## Al0.75In0.25P/In0.3125Al0.25Ga0.4375As0.8125Sb0.1875 (substrate: GaAs(001))
ML-HSE06 + spin-orbit coupling results
remark: this method failed a lab check
conduction band offset Ec(second layer) − Ec(first layer): 0.10 eV

## Sc(10-10) contact to 1L PdSe2
ML-r2SCAN+rVV10 results
unrelaxed work of adhesion: 6.50 J/m^2

## triclinic ZnTaO3Cl (P-1), Pt atom occupying a Zn lattice site (Pt_Zn)
ML-r2SCAN with HSE06 band edges results
remark: further charges may be stable
charge-state transition level (-1/0) referenced to the VBM: 3.93 eV

## a-As59Te41
ML-HSE06 results
remark: a learned potential made the glass
estimated Eg (without band tails): 1.38 eV